Estimates, from a fitted model

Columns: ML-estimated band gap energy [eV]; ML-estimated heat of formation [eV/at.]; ML-estimated thermal conductivity [W/mK]
Fe₀.₀₃In₀.₉₇NaO₂ | 3.37 -1.91 5.7
K₂CuCl₄ (Cmce, #64) | 1.94 -1.65 1.19
InP₀.₉₈Sb₀.₀₂ | 1.30 -0.34 28.3
SiAg3In5Te5S6 | 1.55 -0.48 0.57
Sr0.5TaO2.7S0.3 | 2.75 -3.07 2.15
KCdPO₄ | 4.96 -2.32 2.08
Cu₂Ni₀.₈Sr₀.₂MgO₄ | 1.12 -1.56 4.37
KSrH3 | 4.71 -0.48 3.78
DyBr₂.₇I₀.₃ | 4.37 -2.10 0.83
Pd(ClO3)2 | 2.38 -0.19 3.11
Sr₂YSbO₆ (I4/m, #87) | 4.24 -3.03 3.23
CsGa₀.₈₃Al₀.₁₇Te₂ (I4̄2d, #122) | 1.85 -0.87 0.78
Ga₀.₉₁In₀.₀₉N | 2.94 -0.65 34.3
Cd0.95Ba0.05Se (P63mc) | 1.87 -0.78 2.95
Ce₂SeO₂ | 2.27 -3.43 3.55
Cs₂V₀.₉Sb₀.₁AgS₄ | 1.75 -1.03 0.64
Li₃Ho₃Se₂O₁₂ | 4.73 -2.49 2.73
CsIn0.9Ga0.1Te2 | 1.91 -0.83 0.58
Cu1.4Li0.6ZnSnSe4 | 1.17 -0.60 1.90
KGeCuHgSe₄ | 1.44 -0.54 0.51
Zn₀.₉₈Ge₀.₀₂Se (F4̄3m, #216) | 2.63 -0.83 10.3
Pb₀.₉₁Ba₀.₀₉Te | 0.41 -0.47 1.28
MoBr₄ | 1.10 -0.68 1.77
Tb₂MoSe₂O₁₀ | 3.30 -2.29 1.54